A fitted model's guesses for real and hypothetical materials.

crystalline Ta3Mo on amorphous HfSiO4
functional: ML-r2SCAN
remark: a learned potential made the glass; this method failed a lab check
effective work function of the metal on the dielectric: 4.17 eV

tetragonal yttrium oxide chloride (YOCl) [P4/nmm, No. 129], (100) facet, from the bulk band edges
functional: ML-HSE06
ionization potential: 6.92 eV

orthorhombic Ag₇Ca₆Pt₅Zn₄ [Pmmm, No. 47]
functional: ML-r2SCAN
predicted band gap: 0.00 eV

orthorhombic FeGe₂Mn [Pmm2, No. 25], neutral manganese monovacancy, Mn-rich
functional: ML-r2SCAN
formation enthalpy: 0.77 eV

monoclinic COsS [P2₁/c, No. 14]
functional: ML-r2SCAN+rVV10
K_0: 275 GPa

tetragonal FeNi [P4/mmm, No. 123]
functional: ML-r2SCAN, quasi-harmonic to first order
average linear CTE at 300 K (r2SCAN): 12.3 10⁻⁶/K

monoclinic Al₇Cs₁₄Ga₇Pd₂S₃₁ [C2, No. 5]
functional: ML-HSE06
predicted band gap: 2.07 eV

BaAg₅(101̄0)/CuAlSe₂(101)
functional: ML-r2SCAN+rVV10
remark: this method failed a lab check
work per unit area to separate the interface into two free surfaces: 1.12 J/m2

In0.4375Al0.4375Ga0.125As/In0.875Ga0.125P on AlSb(001)
functional: ML-HSE06 + SOC
remark: this method failed a lab check
conduction band step from In₀.₄₃₇₅Al₀.₄₃₇₅Ga₀.₁₂₅As to In₀.₈₇₅Ga₀.₁₂₅P: -0.06 eV

P63/mmc Zr(10-11) on Cmc21 Ca3Ti2O7(100)
functional: ML-r2SCAN+rVV10 with HSE06 band edges
remark: this method failed a lab check
n-type SBH: 0.17 eV

monolayer HfS2 on Ag(100)
functional: ML-r2SCAN+rVV10
rigid work of separation: 0.78 J/m2

La₁₃.₆Si₁₁Sc₇.₂Al₆O₆₂.₂ glass
functional: ML-HSE06
remark: a learned potential made the glass
predicted gap with tail states: 5.57 eV

orthorhombic trilithium hexafluorogallate (Li₃GaF₆) [Pna2₁, No. 33], lithium self-interstitial, in the growth that favours it most
functional: ML-r2SCAN with HSE06 band edges
remark: further charges may be stable
midgap formation energy: -0.72 eV

monoclinic Nb₄P₈Zr₃ [P2/m, No. 10]
functional: ML-HSE06
predicted band gap: 0.00 eV

interface of In₀.₁₈₇₅Al₀.₁₂₅Ga₀.₆₈₇₅P with GaPSb (Sb content 68.75%), coherently strained to (001)-oriented GaAs
functional: ML-HSE06 + SOC
remark: this method failed a lab check
conduction band step from In₀.₁₈₇₅Al₀.₁₂₅Ga₀.₆₈₇₅P to GaP₀.₃₁₂₅Sb₀.₆₈₇₅: 0.05 eV

MgSiF6 [Fm-3m]
functional: ML-r2SCAN
K_0: 96 GPa